Estimated by a model fitted to DFT

{"compound": "film of thulium(10-10) [P6₃/mmc] on PtSn(10-10) [P6₃/mmc]", "method": "ML-estimated r2SCAN+rVV10", "work of separation [J/m²]": 3.34}
{"compound": "P6/mmm ThIr5(0001) on Pmc21 AlGaN2(010) [wurtzite (10-10)]", "method": "ML-estimated r2SCAN+rVV10", "remark": "this method failed a lab check: work of separation", "work of separation [J/m²]": 3.19}
{"compound": "film of AuSn(0001) [P6₃/mmc] on ScPt₃(111) [Pm-3m]", "method": "ML-estimated r2SCAN+rVV10", "work of separation [J/m²]": 2.61}
{"compound": "film of calcium chloride (100) [Pnnm] on CaTa₄O₁₁(10-12) [P6₃22]", "method": "ML-estimated r2SCAN+rVV10", "work of separation [J/m²]": 0.96}
{"compound": "film of niobium disilicide (10-10) [P6₂22] on dititanium oxide (10-10) [P-3m1]", "method": "ML-estimated r2SCAN+rVV10", "work of separation [J/m²]": 5.1}
{"compound": "titanium(0001)–baddeleyite-type zirconia(001) interface", "method": "ML-estimated r2SCAN+rVV10", "remark": "this method failed a lab check: a work of adhesion's change between two substrates", "work of separation [J/m²]": 3.09}
{"compound": "Fm-3m LaBi(100) on P21/m TiS3(001)", "method": "ML-estimated r2SCAN+rVV10", "remark": "this method failed a lab check: work of separation", "work of separation [J/m²]": 0.77}
{"compound": "film of HfIr₃(100) [Pm-3m] on lithium sulfide (110) [Fm-3m]", "method": "ML-estimated r2SCAN+rVV10", "remark": "this method failed a lab check: work of separation", "work of separation [J/m²]": 1.83}
{"compound": "Fm-3m Th(100) on Imm2 SrSi6N8(010)", "method": "ML-estimated r2SCAN+rVV10", "remark": "this method failed a lab check: work of separation", "work of separation [J/m²]": 2.45}
{"compound": "film of zirconium monogermanide (001) [Pnma] on CuAu(110) [P4/mmm]", "method": "ML-estimated r2SCAN+rVV10", "work of separation [J/m²]": 2.44}
{"compound": "R-3m MoB2(10-14) on Fm-3m Co2FeAl(100)", "method": "ML-estimated r2SCAN+rVV10", "work of separation [J/m²]": 3.89}
{"compound": "film of Mo₃B₂(201) [P4/mbm] on gadolinium antimonide (100) [Fm-3m]", "method": "ML-estimated r2SCAN+rVV10", "work of separation [J/m²]": 2.52}